Estimated by a model fitted to DFT

* rhombohedral LaAlO3 (R-3c), Hf on Al's site next to Ni on Al's site: surrogate HSE06 binding energy Eb (neutral defects, energy released on pairing) 3.98 eV
* diamond cubic silicon, Li_i–Cl_i pair: ML-predicted HSE06 binding energy Eb (EF = Ev + Eg/2, energy released on pairing) -0.04 eV
* monoclinic HfO2 (P21/c), P on O's site next to interstitial Cu: ML-estimated HSE06 binding energy Eb ((P_O-Cu_i)^{•••••••} from P_O^{•••••} + Cu_i^{••}, energy released on pairing) -1.6 eV
* 4H-silicon carbide, Pd_Si–Cl_C pair: ML-HSE06 binding energy Eb (neutral defects, energy released on pairing) 4.38 eV
* corundum (alumina), Lu_Al–Fe_Al pair: ML-predicted HSE06 (remark: shallow levels aren't counted) (2+/1+) level's depth below the conduction band minimum 7.62 eV
* α-quartz GeO2 (P3121), Sn on Ge's site next to interstitial H: estimated HSE06 binding energy Eb ((Sn_Ge-H_i)^{•} from Sn_Ge^{×} + H_i^{•}, energy released on pairing) 0.12 eV
* low quartz (silica), N_O–Al_Si pair: surrogate HSE06 (remark: shallow levels aren't counted) (1+/0) level relative to the valence band maximum 1.7 eV
* CaF2 (Fm-3m), B on Ca's site next to interstitial Be: ML-predicted HSE06 binding energy Eb ((B_Ca-Be_i)′ from B_Ca′ + Be_i^{×}, energy released on pairing) 2.26 eV
* tungstenite (tungsten disulfide) (P63/mmc), V_S–Cl_S pair: surrogate HSE06 binding energy Eb (neutral defects, energy released on pairing) 0.69 eV
* HfZrO4 (Pc), Ti on Zr's site next to Y on Hf's site, an ordered alloy: ML-estimated HSE06 binding energy Eb ((Ti_Zr-Y_Hf)′′′ from Ti_Zr′′ + Y_Hf′, energy released on pairing) -0.26 eV
* rutile titanium dioxide (P42/mnm), Fe_i–Mg_Ti pair: ML-HSE06 (remark: shallow levels aren't counted) (0/1−) level relative to the valence band maximum 2.04 eV
* cubic boron nitride, Sc_B–Fe_B pair: ML-HSE06 (remark: shallow levels aren't counted) (2+/1+) level relative to the valence band maximum 0.15 eV